Surrogate-model predictions

1. HfO2 (Pca21), nearest-neighbor pair of Sc substituting for Hf and K replacing a Hf atom: ML-predicted HSE06 binding energy (positive if they attract) (between neutral defects) 1.02 eV